Estimated by a model fitted to DFT

Formula & Symmetry & System & Theory & Remark & Result \\
\hline
diamond cubic Si & Fd-3m & Pd on Si's site next to interstitial Mn & ML-HSE06 & - & binding energy when E_F lies at mid-gap 1.29 eV \\
polar orthorhombic HfO2 & - & complex of Al in place of one Hf atom and a vacant Hf site & ML-HSE06 & shallow levels aren't counted & ε(0/-1) − E_V 1.27 eV \\
La2O3 & P-3m1 & Br hopping via vacancies, hexagonal, on O's site, paired with a vacancy of O, charge +1 & ML-predicted r2SCAN & - & migration energy 2.73 eV \\
germanium & - & Si_Ge-Na_i pair & ML-estimated HSE06 & - & neutral binding energy -0.01 eV \\
β-Si3N4 & - & vacancy on the N sublattice adjacent to the Fe_Si substitutional defect & ML-predicted HSE06 & shallow levels aren't counted & CBM-referenced depth of ε(0/-1) 3.36 eV \\
ZnO & P63mc & vacancy-mediated niobium diffusion, wurtzite, on Zn's site, paired with a vacancy of Zn, charge -1 & surrogate HSE06 & - & migration enthalpy 1.76 eV \\
quartz (SiO2) & P3221 & 1NN complex of Y substituting for Si with one Zn atom in place of a host Si atom & surrogate HSE06 & - & complex binding energy with E_F at the conduction band's bottom -1.76 eV \\
monoclinic ZrO2 & P21/c & nearest-neighbor pair of an extra, interstitial C atom and a Zr vacancy & ML-predicted HSE06 & - & binding energy of the complex formed via v_Zr(-2) + C_i(+4) → v_Zr–C_i(+2) 5.01 eV \\
w-aluminum nitride & - & vanadium in an interstitial position neighboring a zinc-for-aluminum substitution & estimated HSE & - & binding energy (positive if they attract) (Zn_Al(-1) + vanadium_i(0) → Zn_Al–vanadium_i(-1)) 0.45 eV \\
zinc-blende GaSb & - & Ta on Ga moving with a neighbouring V_Ga carrying total charge +2 & ML-r2SCAN & - & migration barrier 1.89 eV \\
c-In2O3 & - & complex of Na at an In site and a Zn atom occupying an In site & ML-predicted HSE06 & - & binding energy when E_F lies at the host's own trapped hole's level 1.05 eV \\
SnO2 & P42/mnm & interstitial Si with charge +2, rutile & ML-estimated HSE06 & - & migration barrier 1.31 eV \\
α-Al2O3 & - & nearest-neighbour pair of the Be_Al substitutional defect and Sn on the Al sublattice & surrogate HSE06 & shallow levels aren't counted & depth of the +1/0 level below the CBM 7.42 eV \\
Hf0.5Zr0.5O2 in hafnia's polar orthorhombic form, with Hf and Zr in alternate (001) planes & - & nearest-neighbour pair of a single In atom replacing Zr and Sc substituting for Hf & ML-predicted HSE06 & - & binding energy at E_F = the conduction band's bottom -0.12 eV \\
diamond & - & complex of Cl substituting for C and a W atom occupying a C site & ML-estimated HSE06 & shallow levels aren't counted & energy of the 0/-1 transition above the valence band top 3.71 eV \\
SiC & - & Cu_C bound to a nearest-neighbour C vacancy [+2], 4H & ML-estimated HSE06 & - & diffusion barrier 4.35 eV \\
hexagonal BN & - & Al occupying one B site immediately neighbouring the Cl-on-N substitution & estimated HSE06 & shallow levels aren't counted & location of ε(+2/+1) above the valence band edge 2.41 eV \\
Cu2O & Pn-3m & +1 state of Sc on interstitial sites, cuprite & estimated HSE06 & - & hopping barrier for long-range diffusion 0.58 eV \\
beta-Ga2O3 & C2/m & V_Ga-V_Ga pair & estimated HSE06 & - & binding energy (positive if they attract) (v_Ga(-3) + v_Ga(-2) → v_Ga–v_Ga(-5)) -0.99 eV \\
zinc-blende BAs & - & extra Fe atom between lattice sites paired with Te at a site normally held by As at nearest-neighbour distance & surrogate HSE06 & - & complex binding energy for total charge +2 -0.57 eV \\
fcc Rh & - & Re_Rh + V_Rh complex & ML-estimated r2SCAN & - & migration enthalpy 2.01 eV \\
hexagonal GaN & - & one Ni atom in an interstitial position with Mn on the Ga sublattice as its nearest neighbour & ML-HSE06 & shallow levels aren't counted & thermodynamic charge transition level (0/-1) from the valence band 2.6 eV \\
cubic GaAs & - & hafnium substituting for gallium next to titanium at a gallium site & surrogate HSE06 & - & E_B (neutral) 0.06 eV \\
rock-salt MgO & - & complex of the Zn-on-Mg substitution and an extra H atom between lattice sites at nearest-neighbour separation & surrogate HSE06 & - & binding energy for E_F pinned at mid-gap 0.42 eV \\
anatase TiO2 & I41/amd & one Sr atom in place of a host Ti atom and the H_i defect on neighbouring sites & ML-HSE06 & - & binding energy (positive if they attract) (Sr_Ti(-2) + H_i(+1) → Sr_Ti–H_i(-1)) 0.24 eV \\
zinc-blende ZnSe & - & extra Zn atom between lattice sites and one B atom in place of a host Zn atom on neighbouring sites & ML-predicted HSE06 & - & pair binding energy for a Fermi level at the conduction band's bottom 1.44 eV \\
zinc-blende ZnS & - & interstitially diffusing Sb in the +1 charge state & ML-predicted HSE06 & - & rate-limiting migration barrier 0.73 eV \\
rhombohedral LaAlO3 & R-3c & S substituting for O and the H_i defect side by side & ML-HSE06 & - & stabilization energy of the pair in S_O(0) + H_i(-1) → S_O–H_i(-1) 0.29 eV \\
hafnon, HfSiO4 & - & Zr on the Si sublattice and In at a site normally held by Hf on neighbouring sites & estimated HSE06 & - & binding energy for E_F pinned at the conduction band's bottom -0.29 eV \\
ZB InP & - & P on In's site next to interstitial Be & estimated HSE06 & shallow levels aren't counted & (+2/0) level measured from the valence band maximum 1.17 eV \\
GaP & - & interstitial Ge atoms [-2], zinc-blende & ML-estimated HSE06 & - & migration barrier 1.14 eV \\
sinoite (Si2N2O) & - & C on the O site paired with Li at a Si site & surrogate HSE06 & - & binding energy when E_F lies at mid-gap 0.98 eV \\